{"compound": "H2MnO7Si2", "space_group": "C2/c", "system": "temperature: 300 K", "method": "ML-r²SCAN+U", "lattice heat conductivity [W/(m K)]": 4.2}
{"compound": "NdMoSe4", "space_group": "C2/c", "method": "ML-HSE06", "remark": "4f moments left out", "μ_0M [T]": 0.020}
{"compound": "Cu2InZr", "space_group": "Fm-3m", "method": "ML-r2SCAN", "sound velocity v_T (shear mode) [km s⁻¹]": 2.58}
{"compound": "HfS2", "space_group": "R-3m", "system": "interstitial Li, in the growth that favours it most", "method": "ML-r²SCAN+rVV10 with HSE06 band edges", "remark": "further charges may be stable", "charge-state +1 formation energy (E_F at the VB maximum) [eV]": -1.69}